# Values estimated by a neural network for materials that may not exist

[ML-r2SCAN with HSE06's shift] amorphous Al12Se56Ga32 (remark: a learned potential made the glass; this method failed a lab check): predicted Tauc optical gap = 1.98 eV